* magnesium bismuth vanadium oxide Mg2BiVO6 (Cmmm): ML-r2SCAN+U predicted E_g (direct) 3.38 eV
* lead hafnium selenide PbHfSe3 (Pnma): ML-HSEsol predicted E_g (direct) 1.56 eV
* TiAg4As3F23 (Cm): ML-HSE predicted E_g (direct) 3.54 eV
* Zn2InAsS2 (Pca21): ML-HSE predicted E_g (direct) 1.85 eV